Machine-learning estimates for materials that may not exist

film of Y2GeO5(20-1) on CaZnF4(001); ML-r²SCAN+rVV10; shortest distance across: 2.1 Å
Pm-3m RuAl(100) on I4/mcm Ta2B(211); ML-r²SCAN+rVV10; shortest distance across: 2.1 Å